Calculated results with some random noise added

Compound & Symmetry & Case & Functional & Remark & Result \\
\hline
carbon & Fd3̄m, No. 227 & substitutional P paired with substitutional As & approximate DFT-HSE06 & As_C–P_C(0) has rearranged away from the named sites; the host may rearrange around As_C–P_C(0) & binding energy (positive if they attract) (between neutral defects) 1.13 eV \\
rutile SnO2 & P42/mnm & F on O's site next to F on O's site & approximate DFT-HSE06 & - & binding energy (positive if they attract) (F_O(+1) + F_O(+1) → F_O–F_O(+2)) -0.27 eV \\
HZO & Pc, No. 7 & Hf vacancy paired with substitutional Ta on the Hf site, alloy with ordered site occupancy & approximate DFT-HSE06 & Ta_Hf–v_Hf(-4) may not be converged; v_Hf can rearrange into a lower defect & binding energy (positive if they attract) (Ta_Hf(0) + v_Hf(-4) → Ta_Hf–v_Hf(-4)) -0.06 eV \\
aluminum nitride & - & substitutional Si on the Al site paired with substitutional Hf on the Al site & approximate DFT-HSE06 & - & binding energy (positive if they attract) (Hf_Al(-1) + Si_Al(+1) + e⁻ → Hf_Al–Si_Al(-1)) 1.12 eV \\